ML estimates for materials that may not exist

With ML-r2SCAN, we obtain for AlIn2Rh2F15 (Cmcm, #63) a Young's modulus E of 91 GPa.

Calculations on IrAlSi (F-43m, #216) with ML-r2SCAN yield a Young's modulus E of 104 GPa.

Calculations on Sc6Al4Zn3Rh3 (P2221) with ML-r2SCAN yield a Young's modulus E of 123 GPa.

Calculations on Sr4Ca3Zn (P1) with ML-r2SCAN yield a Young's modulus E of 18.6 GPa.

With ML-r2SCAN+rVV10, we obtain for Cs2GeI4 (I4/mmm, #139) a Young's modulus E of 19.1 GPa.

Calculations on ScBeFeBPd (P-3m1, #164) with ML-r2SCAN yield a Young's modulus E of 169 GPa.

With ML-r2SCAN+U, we obtain for Hf8O9 (R-3c, #167) a Young's modulus E of 311 GPa.

Calculations on TiCdIn2AsO (P21/c, #14) with ML-r2SCAN yield a Young's modulus E of 61 GPa.